# A fitted model's guesses for known or invented materials

Sr3In5P3Se6 [Cm, no. 8] / ML-DFT-HSE06 / predicted least direct gap 1.7 eV
Rb2AgFeBr6 [Fm-3m] / ML-r²SCAN+U+rVV10 / predicted least direct gap 1.1 eV
CsInP2S7 [C2, no. 5] / ML-r²SCAN+rVV10 / predicted least direct gap 2.5 eV
LiNpGaO5 [C2/c, no. 15] / ML-r²SCAN+U / predicted least direct gap 2.2 eV
Sr3Zn2O5 [Pmmn, no. 59] / ML-DFT-r2SCAN / predicted least direct gap 2.1 eV
Na16Cr8N21 [P1, no. 1] / ML-DFT-HSE06 / predicted least direct gap 1.4 eV
MnAgPd2S3O3 [C2/m] / ML-DFT-HSE06 / predicted least direct gap 0.9 eV
YBi2TaO7 [Imma, no. 74] / ML-r²SCANh / predicted least direct gap 3.4 eV
Ag6CrSiO8 [I41/amd, no. 141] / ML-DFT-HSE06 / predicted least direct gap 1.2 eV
ScSbO3 [P21/c, no. 14] / ML-DFT-r2SCAN / predicted least direct gap 3.4 eV
Fr2BiS4 [P21/c, no. 14] / ML-HSEsol / predicted least direct gap 2.5 eV
Cs3KLi2Fe2Br10F2 [Cm, no. 8] / ML-r²SCAN+U / predicted least direct gap 1.9 eV
Rb3In2P3 [P21/m, no. 11] / ML-r²SCAN+rVV10 / predicted least direct gap 1.4 eV
Sm3WO6Cl3 [P63/m, no. 176] / ML-DFT-r2SCAN (remark: 4f levels left out) / predicted least direct gap 3.6 eV
Cs3Y2PuSe6 [C2/m, no. 12] / ML-r²SCAN+rVV10 / predicted least direct gap 0.9 eV
CaCdIn4Se4Te4 [F-43m, no. 216] / ML-r²SCAN+rVV10 / predicted least direct gap 0.7 eV
Sc6MnGe2S14 [P-1, no. 2] / ML-DFT-HSE06 / predicted least direct gap 2.3 eV
LiBS2O6 [C2, no. 5] / ML-DFT-HSE06 / predicted least direct gap 6.1 eV
RhGeSe [P21] / ML-DFT-r2SCAN / predicted least direct gap 0.7 eV
Rb2ZnSiTe4 [Pnma] / ML-DFT-HSE06 / predicted least direct gap 2.1 eV
ZnGa2TeS3 [P1, no. 1] / ML-r²SCAN+rVV10 / predicted least direct gap 2.2 eV
ScGaN3O [Cc, no. 9] / ML-DFT-HSE06 / predicted least direct gap 1.6 eV
KNaTe2O7 [P-1, no. 2] / ML-DFT-HSE06 / predicted least direct gap 3.5 eV
Na3SbSe3 [P213] / ML-DFT-r2SCAN / predicted least direct gap 2.5 eV
ZnMoO2F4 [Pmn21, no. 31] / ML-DFT-HSE06 / predicted least direct gap 4.8 eV
KGaCr2O8 [P-1, no. 2] / ML-DFT-HSE06 / predicted least direct gap 3.9 eV
AlCr2GaMo2O12 [C2/c] / ML-r²SCAN+U / predicted least direct gap 1.9 eV
Na2Mo4O13 [P-1, no. 2] / ML-r²SCAN+U / predicted least direct gap 2.9 eV
KNbO2 [P63/mmc, no. 194] / ML-DFT-r2SCAN / predicted least direct gap 1.7 eV
AgLiAl3SbTe4 [Imm2, no. 44] / ML-DFT-HSE06 / predicted least direct gap 1.8 eV
MgSnN2 (magnesium tin nitride) [Pna21, no. 33] / ML-DFT-HSE06 / predicted least direct gap 2.3 eV
CsPoF6 [R-3m] / ML-DFT-HSE06 / predicted least direct gap 2.6 eV